Surrogate-model predictions for known or invented materials (not simulated directly)

* C₁₀H₁₂N₆O₄S₂ in P1̄: ML-r2SCAN+rVV10 estimated volume deformation potential of the band gap a_V 1.11 eV
* NaEr₂Cu₂C₄O₁₄ in C2/c: ML-r2SCAN and HSE06 intensity of the strongest infrared line 5113 km/mol
* Cu₄O₃ in P2₁/m: ML-r2SCAN and r2SCAN+rVV10 clamped-ion polarisability 13.0 Å³ per formula unit
* K₂CeBN₄ in P2/m: ML-r2SCAN shifted to the HSE06 gap long-wavelength birefringence 0.50
* MgV₃O(IO₄)₃ in P2₁: ML-r2SCAN+U shifted to the HSE06 gap long-wavelength birefringence 0.213
* TlSnVO₆ in C2: ML-DFT (r2SCAN) magnetization 0.007 T
* MgNb₈V₈Ni₂Au₂O in P2/m: ML-DFT (r2SCAN) ρ × λ (worst axis) 38.1 ×10⁻¹⁶ Ω m²
* Ba₅Ga₂Ge₇ in C2/m: ML-DFT (r2SCAN) formation energy with SOC -0.65 eV atom⁻¹